The following values are all machine-learning estimates of the named functional's results, rather than calculations or measurements. Some random noise has been added.

Density functional theory with estimated HSE puts the pairing energy (> 0 is attractive) for neutral pair from neutral constituents for N on C's site next to interstitial Co in 3C-SiC (F-43m) at about 1.5 eV.
With exchange and correlation described by estimated HSE, the E_bind (positive if bound) for neutral pair from neutral constituents for the (Te_As + C_i) complex in CuAu-type In0.5Ga0.5As (ordered alloy) is 0.4 eV.
The estimated HSE prediction for the binding energy (positive if they attract) (between neutral defects) of Be on Hf's site next to P on O's site in monoclinic HfO2 (P21/c) is 3.68 eV.
Entry for the complex formed by beryllium at the boron position and nickel at the boron position in zinc-blende boron nitride: estimated HSE binding energy E_b (neutral pair from neutral constituents, positive = bound) = 1.80 eV.
The E_b (positive if bound) for neutral pair from neutral constituents for a pair made of interstitial Na and a vacancy on the O sublattice in bixbyite In2O3, according to estimated HSE, is about -0.20 eV.
For the complex formed by a Co interstitial defect and F replacing P ($\mathrm{Co_{i}}$–$\mathrm{F_{P}}$) in zinc-blende GaP, the estimated HSE binding energy of the complex (neutral pair from neutral constituents, energy released on pairing) is 1.87 eV.
The estimated HSE number for the binding energy E_b (neutral defects, positive means attraction) of As(O)–Bi(O) in anatase TiO2 (I4_1/amd) is 2.3 eV.
Using estimated HSE, we find that the E<sub>b</sub> (isolated defects minus complex) for neutral pair from neutral constituents for a vacancy of Zr next to Mg on Zr's site in ZrSiO4 (I41/amd) is -0.3 eV.
The binding energy (positive if they attract) (between neutral defects) for the Ni_Zn–F_Te pair in zinc-blende ZnTe, according to estimated HSE, is 0.8 eV.
Estimated HSE puts the binding energy of the complex for neutral pair from neutral constituents (energy cost of separating the pair) for the phosphorus-vacancy pair (P_Ga–V_As) in zinc-blende GaAs (F4̄3m) at 2.8 eV.
In estimated HSE, the binding energy (positive if they attract) (between neutral defects) associated with a vacancy of In next to Ru on In's site in CuAu-I ordered InGaAs2 (P-4m2, an ordered alloy) is 0.1 eV.
The table lists the estimated HSE binding energy (positive if they attract) (between neutral defects) for cadmium on a lattice site complexed with an interstitial vanadium atom in cubic diamond (carbon) as 5.15 eV.
